Estimated by a model fitted to DFT

| compound | space group | system | method | result |
|---|---|---|---|---|
| diamond cubic Si | Fd-3m | Ag_Si-Cr_i pair | ML-predicted HSE06 | energy lowering upon pairing, Ag_Si(-1) + Cr_i(+1) → Ag_Si–Cr_i(0) 1.41 eV |
| 2H-AlN | - | Al_N-Br_N pair | ML-estimated HSE06 | complex binding energy, Al_N(0) + Br_N(+2) → Al_N–Br_N(+2) 0.55 eV |
| hafnon, HfSiO4 | - | single P atom replacing Si and the As-on-Hf substitution side by side | ML-HSE06 | binding energy with the Fermi level at the valence band's top -0.1 eV |
| C | Fd-3m | I substituting for C next to a Cu_i interstitial | ML-predicted HSE06 | reaction energy gain for I_C(+3) + Cu_i(+1) → I_C–Cu_i(+4) -2.49 eV |